Estimates from a network trained on simulations for materials that may not exist (not simulated directly).

[ML-r2SCAN meta-GGA] interface between NbIr3 and diamond (110): interfacial energy γ = 4.6 J m-2
[ML-r2SCAN+rVV10] ordered Cs2In1.5Ga0.5SiP4 [No. 14]: compression modulus = 32 GPa
[ML-r2SCAN+rVV10] amorphous Ti49Te27Pb24 oxide (remark: a learned potential made the glass): mass per unit volume = 5.6 g/cm³
[ML-r2SCAN+rVV10] (011)-oriented Sc2La2NaC7 surface [No. 1]: surface energy = 1.0 J m-2
[ML-r2SCAN meta-GGA] LuGa8Cu2Pd2 [Pmmm]: compression modulus = 104 GPa
[ML-r2SCAN meta-GGA] ZnAu3Mg2Y3 [No. 119]: modulus of elasticity in shear = 23 GPa
[ML-r2SCAN with HSE06's shift] amorphous Ta19.4W6.4Nb1.9O72.3 (remark: a learned potential made the glass; this method failed a lab check): predicted band gap energy by the Tauc method = 4.2 eV
[ML-DD-r2SCANH with spin-orbit coupling] Ga4ZnO7 [No. 15]: predicted bandgap = 5.5 eV
[ML-r2SCAN meta-GGA] KSb2PO12S2 [No. 2]: compression modulus = 28 GPa
[ML-r2SCAN+rVV10] LuRhO4Li2 [No. 6]: predicted bandgap = 1.6 eV
[ML-r2SCAN meta-GGA] Hf3AlN2 [No. 194] (remark: without LO-TO splitting): top zone-centre optical mode = 545 cm^-1
[ML-r2SCAN+rVV10] YSr2KTe4 [No. 65]: effective mass of electrons = 0.4 m0